Estimated by a model fitted to DFT

{"formula": "trigonal SnS2(0001) on top of cubic Mg2Ge(110)", "xc": "ML-estimated r2SCAN+rVV10", "work of separation [J m-2]": 0.76}
{"formula": "P42/mnm SnO2(110) on F-43m ScNiBi(110)", "xc": "ML-estimated r2SCAN+rVV10", "work of separation [J m-2]": 1.68}
{"formula": "tetragonal Y2BiO2(001) on top of face-centered cubic Ag(111)", "xc": "ML-estimated r2SCAN+rVV10", "work of separation [J m-2]": 2.39}
{"formula": "P4/nmm CuMnAs(001) on P6/mmm LaCu2(0001)", "xc": "ML-estimated r2SCAN+rVV10", "work of separation [J m-2]": 2.91}
{"formula": "tetragonal Ti4O5(101) on top of cubic AlP(111)A", "xc": "ML-estimated r2SCAN+rVV10", "remark": "this method failed a lab check: work of separation", "work of separation [J m-2]": 2.35}
{"formula": "Im-3m Cs(110) on R-3m CuRhO2(01-12)", "xc": "ML-estimated r2SCAN+rVV10", "remark": "this method failed a lab check: work of separation", "work of separation [J m-2]": 0.94}
{"formula": "hexagonal NbSe2(0001) on top of L12 HfIr3(111)", "xc": "ML-estimated r2SCAN+rVV10", "work of separation [J m-2]": 2.03}
{"formula": "hexagonal Ti(10-11) on top of tetragonal ZrSiSe(001)", "xc": "ML-estimated r2SCAN+rVV10", "work of separation [J m-2]": 2.47}
{"formula": "Mo-terminated Mo3Si(001) covered by In(101)", "xc": "ML-estimated r2SCAN+rVV10", "remark": "this method has passed no lab check, and failed one on pairs that react", "work of separation [J m-2]": 2.47}
{"formula": "hexagonal CaAgAs(10-10) on top of cubic BN(110)", "xc": "ML-estimated r2SCAN+rVV10", "work of separation [J m-2]": 0.96}
{"formula": "hexagonal Tm(10-10) on top of cubic LuPd(100)", "xc": "ML-estimated r2SCAN+rVV10", "work of separation [J m-2]": 2.97}
{"formula": "α-Al(100) on top of cubic BaTe(100)", "xc": "ML-estimated r2SCAN+rVV10", "remark": "this method failed a lab check: work of separation", "work of separation [J m-2]": 0.52}
{"formula": "P-6m2 TaN(11-20) on Fm-3m NdSe(100)", "xc": "ML-estimated r2SCAN+rVV10", "work of separation [J m-2]": 2.25}
{"formula": "Si-terminated V3Si(111) covered by Sb(0001)", "xc": "ML-estimated r2SCAN+rVV10", "remark": "this method has passed no lab check, and failed one on pairs that react", "work of separation [J m-2]": 1.52}
{"formula": "NbO(110) covered by Ni(111)", "xc": "ML-estimated r2SCAN+rVV10", "remark": "this method has passed no lab check, and failed one on pairs that react", "work of separation [J m-2]": 3.33}
{"formula": "P63/mmc MoSe2(0001) on I4/mmm K2MgH4(001)", "xc": "ML-estimated r2SCAN+rVV10", "work of separation [J m-2]": 0.29}
{"formula": "B2 YAg(110) on top of γ-Sr2GeSe4(010)", "xc": "ML-estimated r2SCAN+rVV10", "remark": "this method failed a lab check: work of separation", "work of separation [J m-2]": 1.54}
{"formula": "bcc Ra(110) on top of orthorhombic Y4C5(010)", "xc": "ML-estimated r2SCAN+rVV10", "work of separation [J m-2]": 1.32}
{"formula": "cubic ZnAl2O4(100) on top of tetragonal ThOS(001)", "xc": "ML-estimated r2SCAN+rVV10", "work of separation [J m-2]": 2.15}
{"formula": "orthorhombic ScAlN2(110) [wurtzite (10-10)] on top of orthorhombic MgSiN2(100)", "xc": "ML-estimated r2SCAN+rVV10", "work of separation [J m-2]": 4.09}
{"formula": "hexagonal NbN(10-12) on top of tetragonal SrS2(112)", "xc": "ML-estimated r2SCAN+rVV10", "remark": "this method failed a lab check: work of separation", "work of separation [J m-2]": 3.89}
{"formula": "tetragonal Hf2Ge(211) on top of cubic LuPd(100)", "xc": "ML-estimated r2SCAN+rVV10", "work of separation [J m-2]": 3.09}
{"formula": "trigonal Sm2O2Se(01-11) on top of cubic ZnSe(110)", "xc": "ML-estimated r2SCAN+rVV10", "work of separation [J m-2]": 0.49}
{"formula": "P6222 NbGe2(10-10) on R-3m RbLuSe2(10-11)", "xc": "ML-estimated r2SCAN+rVV10", "remark": "this method failed a lab check: work of separation", "work of separation [J m-2]": 0.88}